Machine-learning estimates, not calculations

At the surrogate r2SCAN+rVV10 level, Pm-3m NiAl (110) on I4_1/amd Sn (100) shows a work of separation of 1.61 J/m².
At the surrogate r2SCAN+rVV10 level, the Ag (001)/BeO (10−10) (wurtzite structure) interface (remark: this method failed a lab check: a work of adhesion's change between two substrates) shows a work of separation of 0.58 J/m².
At the surrogate r2SCAN+rVV10 level, P-31m Li2ZrF6 (20-21) on P4_2/mmc PtS (101) shows a work of separation of 0.23 J/m².
According to surrogate r2SCAN+rVV10, Pm-3n Nb3Au (111) on Pnma TiSi (001) has a work of separation of 3.88 J/m².
According to surrogate r2SCAN+rVV10, P6_3/mmc Co (0001) on Pnnm CuSe2 (101) has a work of separation of 2.35 J/m².
According to surrogate r2SCAN+rVV10, Pm-3m CoGa(110) on P63/mmc Ti2AlN(0001) has a work of separation of 4.67 J/m².
At the surrogate r2SCAN+rVV10 level, P6_3mc MoN (11-20) on P6_3/mmc Zr (0001) shows a work of separation of 4.7 J/m².
According to surrogate r2SCAN+rVV10, P2_1/c GeS2 (001) on R-3m Sr2NBr (0001) has a work of separation of 0.15 J/m².
According to surrogate r2SCAN+rVV10, Fm-3m ThGe (100) on P4_2/mnm IrO2 (100) has a work of separation of 3.59 J/m².
At the surrogate r2SCAN+rVV10 level, P-6m2 MoC (11-20) on Cmc2_1 Si2N2O (100) (remark: this method failed a lab check: work of separation) shows a work of separation of 3.11 J/m².
At the surrogate r2SCAN+rVV10 level, P6_3/mcm Sc5Si3 (0001) on I222 Ag2BaSnS4 (010) (remark: this method failed a lab check: work of separation) shows a work of separation of 2.35 J/m².
According to surrogate r2SCAN+rVV10, P-3m1 Ta2C (01-11) on Fd-3m SrPd2 (100) has a work of separation of 2.86 J/m².